crystal; symmetry; case; functional; result
Pt3Cu3In2; Pmmm; -; ML-DFT (r2SCAN); predicted band gap 0.00 eV
Zr2ZnP; P21/m; (012) surface; ML-DFT (r2SCAN); E_vac − EF 3.97 eV